Estimates, from a fitted model

For each compound: ML-estimated formation enthalpy [eV/atom]; ML-estimated volume per atom [Å³]; ML-estimated bulk modulus B [GPa]; ML-estimated characteristic Debye temperature [K]; ML-estimated highest Γ-point phonon frequency [cm-1]
Na3CN2: -0.45 14.77 36.9 373 1800
Nd$_{1.5}$Cr$_{1.5}$Te$_{4}$: -1.04 27.2 57 202 220
EuSn4: -0.45 27.4 47.8 181 150
NaHCl$_{2}$: -1.42 21.2 15.1 244 1400
Sn$_{14}$Ni$_{9}$Pr$_{3}$: -0.48 20.0 92 282 230
CoScSi$_{2}$: -0.71 14.44 141 519 430
Cu1.656Na0.144S: -0.33 15.91 74 257 340
PbPt$_{2}$: -0.19 18.52 155 186 180
NaSi$_{2}$Ag$_{17}$O$_{13}$: -0.77 14.90 81 203 800
HfBr5: -1.43 33.2 10.3 114 270
Cu10S7: -0.26 15.70 90 287 350
Pt$_{23}$La$_{6}$: -0.74 18.46 173 244 200
NbCo$_{0.9}$Cu$_{1.1}$: -0.08 13.44 191 398 300
CrV$_{4}$Si$_{3}$ [I4/mcm, #140]: -0.54 12.95 186 609 500
Ni$_{4}$Se: -0.12 12.14 156 331 270
Ba5TiCo2F18: -3.66 14.97 54 301 580